Properties predicted by machine learning for possibly hypothetical materials.

Nb2Te16As3Au4 (Pmc21) was studied in ML-DFT-r2SCAN, where its formation energy equals -0.2 eV per atom.

Within ML-DFT-r2SCAN, the HfSiO4/crystalline Hf3TiC4 interface (remark: a learned potential made the glass; this method failed a lab check) is found to have an effective work function of 4.9 eV.

The Bi–Mg exchange defect in BiMg2O2(PO4) (Cmcm) (charge: 0) was studied in ML-DFT-r2SCAN, where its energy to exchange two nearby atoms equals 2.1 eV.

Bi7Si8BO28 (C2) was studied in ML-DFT-r2SCAN, where its bulk modulus equals 86 GPa.

Within ML-DFT-r2SCAN, TaW3Si8 (P4/mmm) is found to have an estimated band gap of 0.0 eV.

Within ML-DFT-r2SCAN, BaVP (P4/nmm) is found to have a shear modulus of 15 GPa.

Within ML-r2SCAN+rVV10, Pm-3m KMgH3(100) on Pnma CaSnO3(010) (remark: this method failed a lab check) is found to have a work of separation of 1.6 J/m².

Within ML-r2SCAN+rVV10, LaS2F2 (P-1) is found to have a hole mass of 3.2 m_e.

amorphous Hf35La30Zr25Sc10 oxide was studied in ML-r2SCAN+rVV10 (remark: a learned potential made the glass), where its formation energy equals -3.8 eV/atom.

Within ML-r2SCAN+rVV10 with HSE06 band edges, the WSSe monolayer (S side down)/Td-WTe2 interface (remark: this method failed a lab check) is found to have an electron barrier of 0.6 eV.

The (111) surface of gallium telluride (GaTe) (Cmmm) was studied in ML-r2SCAN+rVV10, where its surface energy equals 0.3 J/m².

Within ML-r2SCAN, from the Fermi surface, scandium monocarbide (ScC) (Fm-3m) is found to have a mean plasma frequency of 6.6 eV.

the NbOTe2 bilayer was studied in ML-r2SCAN+rVV10 (remark: this method failed a lab check), where its work of separation equals 0.35 J/m².

Ti5Mn4Ir (P4/mmm) was studied in ML-DFT-r2SCAN, where its plasma frequency equals 3.7 eV.

A S self-interstitial in barium disulfide (BaS2) (F222) was studied in ML-DFT-HSE06 (remark: further charges may be stable), where its transition level above valence band (+1/0) equals 0.4 eV.

CaSiS3(110) (C2/c) was studied in ML-DFT-r2SCAN, where its surface energy equals 0.3 J/m².

amorphous Lu83Zr17 oxide was studied in ML-r2SCAN+rVV10 (remark: a learned potential made the glass), where its density equals 8.6 g/cm³.

The (116) surface of MgZn2SiHg2P2 (I-4m2) was studied in ML-DFT-r2SCAN, where its surface energy equals 0.5 J/m².

Within ML-DFT-r2SCAN, amorphous Si92Zr8 oxynitride with 25% N (remark: a learned potential made the glass) is found to have a static dielectric constant of 5.7.

Within ML-HSE06 with spin–orbit coupling, ordered Mg0.375Cd0.375Hg0.25Te (I422) is found to have a mean electron effective mass of 0.14 electron masses.

C5H4MnN2Se5 (P21) was studied in ML-DFT-HSE06, where its electronic permittivity equals 4.3.

In0.9375Al0.0625As/In0.1875Al0.8125As0.125P0.875 on AlAs0.25Sb0.75(001) was studied in ML-HSE06 with spin–orbit coupling (remark: this method failed a lab check), where its electron barrier from the first layer into the second equals 0.6 eV.

amorphous germanium-antimony-sulfur (26 at.% Ge, 23 at.% Sb and 51 at.% S) was studied in ML-r2SCAN with HSE06's shift (remark: a learned potential made the glass; this method failed a lab check), where its estimated Tauc gap equals 1.1 eV.

Within ML-DFT-r2SCAN, YRh4Sc8 (I4/mmm) is found to have a plasma frequency of 2.4 eV.